Estimates for ideal, clean interfaces

We ran estimated r2SCAN+rVV10 on hexagonal Ti(0001) covered by cubic Ir(110) and found that its interfacial work of separation is 6.8 J/m2.
When orthorhombic ZrPtGe(100) covered by hexagonal WC(101̄1) is calculated with estimated r2SCAN+rVV10, the interfacial work of separation is 4.6 J/m2.
We ran estimated r2SCAN+rVV10 on Ni(111)/SrF₂(111) (remark: this method failed a lab check: a work of adhesion's change between two substrates) and found that its interfacial work of separation is 0.5 J/m2.
We ran estimated r2SCAN+rVV10 on rhombohedral Sb₂Te₂Se(0001) covered by TiO₂(101) (I4₁/amd) and found that its interfacial work of separation is 0.3 J/m2.
When perovskite LaLuO₃(001) covered by cubic PbS(110) is calculated with estimated r2SCAN+rVV10, the interfacial work of separation is 1.1 J/m2.
When P-3m1 SiTe2(0001) on P-3m1 Co2AlSi2(01-11) is calculated with estimated r2SCAN+rVV10, the interfacial work of separation is 1.1 J/m2.
We ran estimated r2SCAN+rVV10 on orthorhombic AlInN₂(010) [wurtzite (10-10)] covered by orthorhombic Bi₂SiO₅(100) and found that its interfacial work of separation is 1.7 J/m2.
When rhombohedral ZnSnF₆(011̄2) covered by orthorhombic Pd₂B(101) is calculated with estimated r2SCAN+rVV10 (remark: this method failed a lab check: work of separation), the interfacial work of separation is 0.5 J/m2.
When α-V₃S(110) covered by bcc Ta(100) is calculated with estimated r2SCAN+rVV10, the interfacial work of separation is 4 J/m2.
When rhombohedral KPrO₂(101̄4) covered by orthorhombic LaGaO₃(100) is calculated with estimated r2SCAN+rVV10, the interfacial work of separation is 0.9 J/m2.
We ran estimated r2SCAN+rVV10 on Nb(110) on ScPO4(100) (zircon structure) (remark: this method failed a lab check: a work of adhesion's change between two substrates) and found that its interfacial work of separation is 1.2 J/m2.
We ran estimated r2SCAN+rVV10 on Fd-3m YNi2(110) on C2/c LuNbO4(010) (remark: this method failed a lab check: work of separation) and found that its interfacial work of separation is 1.6 J/m2.
We ran estimated r2SCAN+rVV10 on Re(0001) on CaZrO3(001) (orthorhombic perovskite structure) (remark: this method failed a lab check: a work of adhesion's change between two substrates) and found that its interfacial work of separation is 1.6 J/m2.
When monoclinic Y₂Si₂O₇(110) covered by orthorhombic NiGe(101) is calculated with estimated r2SCAN+rVV10 (remark: this method failed a lab check: work of separation), the interfacial work of separation is 1.1 J/m2.
When cubic LaZn(110) covered by cubic LaPb₃(100) is calculated with estimated r2SCAN+rVV10, the interfacial work of separation is 1.6 J/m2.
We ran estimated r2SCAN+rVV10 on cubic ZrRu(100) covered by cubic LaSn₃(100) and found that its interfacial work of separation is 4.1 J/m2.
When rhombohedral Al₄C₃(0001) covered by trigonal Sm₂O₂S(0001) is calculated with estimated r2SCAN+rVV10, the interfacial work of separation is 1 J/m2.
We ran estimated r2SCAN+rVV10 on CaFe2O4-type SrY₂O₄(001) covered by fcc Ni(100) (remark: this method failed a lab check: work of separation) and found that its interfacial work of separation is 1.6 J/m2.
We ran estimated r2SCAN+rVV10 on β-SiB₃(100) covered by cubic HfPdSn(100) and found that its interfacial work of separation is 3.3 J/m2.
We ran estimated r2SCAN+rVV10 on cubic CoSi₂(111) covered by NaTl-type LiGa(111) and found that its interfacial work of separation is 1.7 J/m2.
When chalcopyrite-type CuPN₂(101) covered by L10 NbIr(110) is calculated with estimated r2SCAN+rVV10 (remark: this method failed a lab check: work of separation), the interfacial work of separation is 4 J/m2.
We ran estimated r2SCAN+rVV10 on rhombohedral Ge₄As₂Te₇(0001) covered by hexagonal Hf₂S(0001) (remark: this method failed a lab check: work of separation) and found that its interfacial work of separation is 2.3 J/m2.
We ran estimated r2SCAN+rVV10 on orthorhombic PtGe₂(010) covered by L12 ScRh₃(110) and found that its interfacial work of separation is 3.6 J/m2.
When cubic TaC(100) covered by hexagonal Hf(101̄1) is calculated with estimated r2SCAN+rVV10, the interfacial work of separation is 3.8 J/m2.